Estimates from a network trained on simulations for known or invented materials (not simulated directly):

- (101) La$_{2}$OS$_{2}$ surface (space group P2$_{1}$/c): ML-r2SCAN specific surface energy 0.7 J m-2
- C6H3N2SBr (space group P-1), (210) surface: ML-r2SCAN specific surface energy 0.1 J m-2
- (10-11) Ta$_{11}$PuO$_{12}$ surface (space group R32): ML-r2SCAN specific surface energy 2.0 J m-2
- MnFeB2 (space group Pmmn), (012) surface: ML-r2SCAN specific surface energy 2.5 J m-2
- (310) Ba$_{6}$Rh$_{2}$AsI$_{3}$ surface (space group C2/m): ML-r²SCAN+rVV10 specific surface energy 0.5 J m-2
- (110) Cs$_{2}$PbO$_{3}$ surface (space group Cmc2$_{1}$): ML-r2SCAN specific surface energy 0.3 J m-2
- Cu2WSe4 (space group P-42m), (110) surface: ML-r²SCAN+rVV10 specific surface energy 0.5 J m-2
- (101) La$_{2}$Ag$_{2}$As$_{3}$ surface (space group C2/m): ML-r2SCAN specific surface energy 0.8 J m-2
- (110) PbGa$_{4}$O$_{7}$ surface (space group Pmn2$_{1}$): ML-r2SCAN specific surface energy 0.9 J m-2
- (10-11) Hf$_{2}$V$_{3}$Cr surface (space group R-3m): ML-r2SCAN specific surface energy 2.3 J m-2
- (22-1) Ag$_{2}$PbCdTe$_{3}$S surface (space group Cm): ML-r²SCAN+rVV10 specific surface energy 0.4 J m-2
- (212) Ba$_{6}$Pb$_{2}$Cl$_{2}$O$_{7}$ surface (space group P4mm): ML-r2SCAN specific surface energy 0.5 J m-2
- (310) La$_{2}$SnBi$_{4}$ surface (space group P4/mbm): ML-r²SCAN+rVV10 specific surface energy 0.7 J m-2
- Ag2BaGeS4 (space group Pmn21), (110) surface: ML-r2SCAN specific surface energy 0.3 J m-2
- FeZr5 (space group P6322), (21-30) surface: ML-r2SCAN specific surface energy 1.8 J m-2
- FeIn11Mo12O48 (space group Cmmm), (021) surface: ML-r²SCAN+U+rVV10 specific surface energy 1.3 J m-2
- (331) La$_{15}$U$_{2}$PdRh$_{6}$ surface (space group Fm-3m): ML-r2SCAN specific surface energy 0.8 J m-2
- (011) Sr$_{3}$Y$_{2}$C$_{2}$ surface (space group Immm): ML-r2SCAN specific surface energy 0.5 J m-2
- (10-3) Ba$_{2}$Sc$_{4}$Cu$_{5}$Ru surface (space group P2$_{1}$/m): ML-r2SCAN specific surface energy 0.8 J m-2
- WRh2 (space group Cmcm), (110) surface: ML-r2SCAN specific surface energy 2.8 J m-2
- (01-12) YAl$_{2}$N$_{2}$ surface (space group P-3m1): ML-r²SCAN+D4 specific surface energy 1.2 J m-2
- (21-30) BaTa$_{6}$B$_{4}$ surface (space group P6/mmm): ML-r2SCAN specific surface energy 1.8 J m-2
- (100) Hg$_{8}$Zn$_{7}$NiO$_{16}$ surface (space group C2/m): ML-r2SCAN specific surface energy 0.5 J m-2
- (100) TmNiIn$_{4}$ surface (space group Cmcm): ML-r2SCAN specific surface energy 0.9 J m-2